# A fitted model's guesses for possibly hypothetical materials

When amorphous Bi61Zr21Ta18 oxide is calculated with ML-r2SCAN+rVV10 (remark: a learned potential made the glass), the energy of formation from the elements is -2.2 eV per atom.
We ran ML-r2SCAN+rVV10 with HSE06 band edges on Pm-3m YMg(111) on Fm-3m LiF(100) (remark: this method failed a lab check) and found that its electron barrier height is 3.8 eV.
We ran ML-r2SCAN meta-GGA on YMoAlC (P2/c) and found that its predicted band-gap energy is 0.0 eV.
When the junction between InₓAl₁₋ₓAs (x = 0.625) and In₀.₅Al₀.₅As₀.₃₁₂₅P₀.₆₈₇₅ (substrate: GaAs₀.₀₆₂₅Sb₀.₉₃₇₅(001)) is calculated with ML-HSE06+SOC (remark: this method failed a lab check), the VBO (first layer − the second layer) is 0.1 eV.
We ran ML-r2SCAN, quasi-harmonic to first order on BiSbSiO₆ (P-6c2, no. 188) and found that its r²SCAN orientation-averaged coefficient of linear thermal expansion at 300 K is 5 ppm/°C.
When Ga₃P₂ (R-3m, no. 166) is calculated with ML-r2SCAN meta-GGA, the bulk resistivity at room temperature is 25 μΩ cm.
We ran ML-r2SCAN meta-GGA on amorphous Hf₀.₅₆Zr₀.₂₉Si₀.₁₅OxNy (N/(N+O) = 0.14) (remark: a learned potential made the glass) and found that its static relative permittivity εr is 19.
We ran ML-r2SCAN meta-GGA on V₂TiAl (P6₃/mmc, no. 194) and found that its incompressibility is 120 GPa.
When CaMnH₉ (P6₃/mmc, no. 194) is calculated with ML-r2SCAN meta-GGA, the electron effective mass m* is 1.1 m_e.
We ran ML-r2SCAN+rVV10 on Ta₅N₆(0001) deposited on YAlO₃(001) (remark: this method failed a lab check) and found that its interface separation energy is 2.3 J/m2.
We ran ML-r2SCAN meta-GGA on the BaMn₆Au₂Ru₃(114) surface (P4mm, no. 99) and found that its specific surface energy is 1.2 J/m2.
When the Sr₂CaO₃(10-12) surface (P-3m1, no. 164) (from the bulk band edges) is calculated with ML-r2SCAN meta-GGA, the ionization potential (IP) is 4.1 eV.
We ran ML-r2SCAN+rVV10 on the Co₂Ni₆Pt(110) surface (C2/m, no. 12) and found that its work function is 4.7 eV.
We ran ML-r2SCAN+rVV10 with HSE06 band edges on Imma Zn2SnO4(100) [spinel (110)] on Fm-3m RbF(100) and found that its VBO (film − the substrate) is 2.6 eV.
We ran ML-r2SCAN meta-GGA on LiLuMgN₂ (P3m1, no. 156) and found that its mh* is 0.9 m_e.
When Ti₃AuO₈ (P1, no. 1) is calculated with ML-HSE06 hybrid DFT, the predicted band-gap energy is 1.6 eV.